Approximate values from a learned model for known or invented materials (not first-principles results):

We ran ML-DFT (r2SCAN) on Ba2GaRuS6 [P-1] and found that its largest magnetic moment from the spin density integrated over an atomic sphere is 1.05 μ_B.